Approximate values: calculated results with some random noise added.

Question: For crystalline TiWN2/HfSiO4, with 2 interfacial O atoms per nm² (remark: a learned potential made the glass), what is the work of adhesion Wad for rigid separation in approximate r²SCAN? Answer: about 2.3 J/m².
Going by approximate r2SCAN+rVV10 with HSE06 band edges, the conduction-band edge of MoTe2 above that of SnSe for a hexagonal MoTe2 (0001)/SnSe (010) (Cmcm) heterostructure should be -0.24 eV.
Approximate r²SCAN GB segregation energy at the energetically preferred site for gold containing dissolved silicon at 750 kelvin: -0.8 eV.
If approximate r²SCAN is used for interstitial Cl at the AlAs/GaAs(001) interface (1.56×10¹⁴ atoms/cm²), the resulting change in the band discontinuities ΔEv and ΔEc (AlAs minus GaAs) is about 0.1 eV.
Approximate r2SCAN+rVV10 with HSE06 band edges conduction-band edge of GaP above that of SnS for a GaP (110)/SnS (100) heterostructure: about 1.03 eV.
[approximate r²SCAN] The GB segregation energy at the energetically preferred site for Mg in Co at 400 K is about -1.23 eV.
For reference, the approximate r²SCAN segregation energy E_seg from the In0.5Ga0.5P interior for S in place of P at the interface of In0.5Al0.5P on In0.5Ga0.5P(001) (1.55×10¹⁴ per cm²) is about 0.0 eV.
System: Mg replacing Si adjacent to Ti replacing Si in β-Si3N4; functional: approximate HSE; acceptor level (0/-1) below Ec: about 5.03 eV.
Estimated valence-band edge of In0.125Al0.875P above that of GaP for the In0.125Al0.875P/GaP heterojunction, strained to GaAs0.3125P0.6875 (001) (approximate HSE06 with spin–orbit coupling): about -0.64 eV.
Approximate HSE predicts the segregation energy from bulk Ge for the GaAs/Ge(110) heterojunction with Bi replacing an interfacial Ge atom (1.46×10¹⁴ atoms/cm²) to be about -0.04 eV.
What does approximate HSE06 with spin–orbit coupling give for the conduction-band edge of Si0.78125Ge0.1875Sn0.03125 above that of Si of the Si/Si0.78125Ge0.1875Sn0.03125 heterojunction, strained to Si (110)? 0.27 eV.
The table lists the approximate r2SCAN with HSE06 band edges ΦBn for the Ru2B3/β-Ga2O3 (-201) contact (remark: this method failed its lab check) as about 0.16 eV.
Evaluating the acceptor level (0/-1) below Ec for Sn on a lattice site adjacent to a single vacancy in diamond cubic Si (Fd-3m) with approximate HSE gives about 0.29 eV.
